Compound; Space group; System; Functional; Result
RhFe3(10-11) slab; R-3m; -; ML-RPBE; E_ads(Cl) from RPBE -1.33 eV
RuIrLa6; P-3m1; (10-10) surface; an ML model of the study of adsorption in HSE06+D4 (starting from r2SCAN's structures); ΔE_O* (HSE06+D4) -2.94 eV
SmCo4Al8(100) slab; I4/mmm; -; ML-RPBE; E_ads(O) from RPBE -1.63 eV
ZrCuH(001) slab; P4/nmm; -; an ML model of the study of adsorption in HSE06 (starting from r2SCAN+rVV10's structures); HSE06 adsorption energy of CO -2.91 eV
Y4ZrZn5(001) slab; P4/mmm; -; ML-RPBE; E_ads(N) from RPBE -2.22 eV
La2YCo(010) slab; Pnma; -; ML-RPBE; RPBE adsorption energy of CO -2.22 eV
RhCo2(117) slab; Fmmm; -; ML-RPBE; E_ads(C) from RPBE 1.87 eV
Y2Ta4Cu7P2(113) slab; P4/mmm; -; ML-RPBE; E_ads(H) from RPBE -0.89 eV
Zr3Ti6B4Pd8C3(01-12) slab; R-3m; -; ML-RPBE; RPBE adsorption energy of OH -1.61 eV
Sr2AgGe2(001) slab; C2/m; -; ML-RPBE; E_ads(O) from RPBE -0.87 eV
Ti6Ga26N22O5; Pbcm; (100) surface; ML-r2SCAN meta-GGA; energy of sulfur adsorption with the regularized-restored SCAN (r²SCAN) functional -1.11 eV
TmScRhAs2(112) slab; P4/nmm; -; ML-r2SCAN meta-GGA; energy of hydrogen adsorption with the regularized-restored SCAN (r²SCAN) functional -0.72 eV